Predictions of a model fitted to DFT for possibly hypothetical materials:

With ML-r²SCAN+rVV10 with HSE06 band edges, we obtain for the P6/mmm LaCu2 (10-11)/P-43m Cu3TaS4 (110) contact, fit 2 (remark: this method failed a lab check) a Schottky barrier height for electrons of 0.81 eV.
With ML-r²SCAN+rVV10 with HSE06 band edges, we obtain for the Pnnm PtGe2 (101)/Fm-3m NaCl (100) contact (remark: this method failed a lab check) a Schottky barrier height for electrons of 2.98 eV.
With ML-r²SCAN+rVV10 with HSE06 band edges, we obtain for the P6_3/mmc Dy (0001)/I-42d CuBSe2 (110) contact (remark: this method failed a lab check; 4f levels left out) a Schottky barrier height for electrons of 1.14 eV.
With ML-r²SCAN+rVV10 with HSE06 band edges, we obtain for the P6/mmm ThNi2 (0001)/R-3c YBO3 (10-11) contact (remark: this method failed a lab check) a Schottky barrier height for electrons of 2.94 eV.
Calculations on I4/mcm TiSb2(112) on P3121 AlAsO4(0001) with ML-r²SCAN+rVV10 with HSE06 band edges (remark: this method failed a lab check) yield a Schottky barrier height for electrons of 1.30 eV.
With ML-r²SCAN+rVV10 with HSE06 band edges, we obtain for the R-3m PtCoO2 (0001)/P-3m1 MgCl2 (0001) contact (remark: this method failed a lab check) a Schottky barrier height for electrons of 1.98 eV.
With ML-r²SCAN+rVV10 with HSE06 band edges, we obtain for the R-3c Zr3O (11-23)/F-43m InP (110) contact (remark: this method failed a lab check) a Schottky barrier height for electrons of 0.36 eV.
With ML-r²SCAN+rVV10 with HSE06 band edges, we obtain for the Im-3m Fe (110)/I-42d CuBSe2 (110) contact (remark: this method failed a lab check) a Schottky barrier height for electrons of 1.27 eV.
Calculations on P4/mmm FePt(001) on Fm-3m CaTe(100) with ML-r²SCAN+rVV10 with HSE06 band edges (remark: this method failed a lab check) yield a Schottky barrier height for electrons of 0.64 eV.
Calculations on the Fm-3m Au (111)/Pbcm CaNb2O4 (100) contact with ML-r²SCAN+rVV10 with HSE06 band edges (remark: this method failed a lab check) yield a Schottky barrier height for electrons of 1.71 eV.
With ML-r²SCAN+rVV10 with HSE06 band edges, we obtain for Fm-3m HoTe(100) on P-4m2 InGaAs2(100) [zincblende (110)] (remark: this method failed a lab check; 4f levels left out) a Schottky barrier height for electrons of 0.00 eV.
With ML-r²SCAN+rVV10 with HSE06 band edges, we obtain for the I4/mcm Zr2Ni (101)/F-43m TaRuSb (100) contact (remark: this method failed a lab check) a Schottky barrier height for electrons of 0.43 eV.